Within ML-r2SCAN meta-GGA, monoclinic Se3S2 (space group Cc) is found to have an electronic permittivity by r2SCAN of 5.1. Within ML-PBEsol + spin-orbit coupling, Ba2Zn3Ga (space group Fmmm) is found to have a phonon-limited resistivity at 300 K of 95 μΩ cm. Within ML-r2SCAN meta-GGA, trigonal Mn2Co3Ge (space group P-3m1) (remark: without LO-TO splitting) is found to have a highest zone-center phonon frequency of 309 cm-1. Within ML-r2SCAN meta-GGA, triclinic KRbH4S2N2O6 (space group P-1) is found to have a mean electron effective mass of 0.6 m_e. cubic CdCr2Se4 (cadmium selenochromite) (space group Fd-3m) was studied in ML-r2SCAN meta-GGA, where its bulk modulus equals 74 GPa. Within ML-r2SCAN+rVV10, Ni(001) on Si-ended La2SiO5(010) (X1 oxyorthosilicate structure) (remark: this method failed a lab check) is found to have a work of separation of 1.2 J/m². The point defect V(Rh)[0] in orthorhombic Ca2Rh5Li4 (space group Fmmm) (Rh-rich) was studied in ML-r2SCAN meta-GGA, where its formation energy equals 0.7 eV. monoclinic SrZn4Se2S3 (space group C2) was studied in ML-r2SCAN+rVV10, where its bulk modulus equals 59 GPa. a-Zn0.9P0.1O2.05/4H-SiC was studied in ML-r2SCAN with hybrid band edges (remark: a learned potential made the glass; this method failed a lab check), where its electron barrier equals -0.5 eV. Within ML-r2SCAN with HSE06 band edges, the point defect F(O) in whewellite (CaC2O4·H2O) (remark: further charges may be stable) is found to have a transition level above valence band (+1/0) of 3.2 eV. Within ML-r2SCAN+rVV10, trigonal MgCa2F6 (space group P-31m) is found to have a hole mass of 6 m_e. amorphous Si55Fe39Mg6 oxide was studied in ML-r2SCAN+rVV10 (remark: a learned potential made the glass), where its formation energy equals -2.7 eV/atom. PtSn4 on top of c-BN(110) was studied in ML-r2SCAN meta-GGA, where its interface energy equals 3.5 J/m². a-HfO2 covered by crystalline TaAgN2 was studied in ML-r2SCAN meta-GGA (remark: a learned potential made the glass; this method failed a lab check), where its effective work function equals 4.3 eV. Within ML-r2SCAN+rVV10 with HSE06 band edges, monolayer h-BN on ZrC(100) (remark: this method failed a lab check) is found to have an electron barrier of 2.4 eV. Within ML-r2SCAN meta-GGA, tetragonal SrCo2GaSi (space group P4/nmm) is found to have a plasma frequency of 3.0 eV. Within ML-RPBE, the (101) surface of IrB4 (space group Pnnm) is found to have an adsorption energy of H by RPBE of -0.5 eV. Within an ML model of a dielectric-dependent hybrid + spin-orbit coupling, the β-Ga0.75Al1.25O3–β-Ga0.5Al1.5O3 heterointerface grown on β-Ga2O3(−201) (remark: this method failed a lab check) is found to have an electron barrier from the first layer into the second of 0.2 eV. the Al0.75Ga0.25As0.5625Sb0.4375–GaSb0.3125As0.6875 heterointerface grown on InP(001) was studied in ML-HSE06 + spin-orbit coupling (remark: this method failed a lab check), where its hole barrier from the first layer into the second equals -0.3 eV. Within ML-r2SCAN meta-GGA, monoclinic Ca8AgNb2 (space group C2/m) is found to have a plasma frequency of 1.8 eV. orthorhombic YLa5Pt6 (space group Cmmm) was studied in ML-r2SCAN meta-GGA, where its plasma frequency equals 5.2 eV. amorphous Si0.53Mg0.24La0.23O0.17N0.98 was studied in ML-r2SCAN with HSE06's shift (remark: a learned potential made the glass; this method failed a lab check), where its predicted Tauc gap equals 3.8 eV. Within ML-r2SCAN meta-GGA, amorphous (Y2O3)0.373(SiO2)0.592(Al2O3)0.035 (remark: a learned potential made the glass) is found to have a static dielectric constant of 12. Within ML-r2SCAN meta-GGA, the point defect V(O)[0] in monoclinic Cu2O(SO4) (copper(II) oxysulfate) (space group C2/c) (O-rich) is found to have a formation energy of 2.2 eV.